Learned estimates of DFT results for real and hypothetical materials (not first-principles results):

At the ML-r2SCAN with spin–orbit coupling level, C16H30Ga2 [P-1, no. 2] shows a r²SCAN bandgap including SOC of 4.36 eV.
At the ML-r2SCAN with spin–orbit coupling level, Ba4Ca6Mg5O15 [R-3m] shows a r²SCAN bandgap including SOC of 3.40 eV.
At the ML-r2SCAN with spin–orbit coupling level, KLiUTe3 [Cmcm] shows a r²SCAN bandgap including SOC of 0.48 eV.
According to ML-r2SCAN with spin–orbit coupling, K2O8P2Zr [P-3, no. 147] has a r²SCAN bandgap including SOC of 5.13 eV.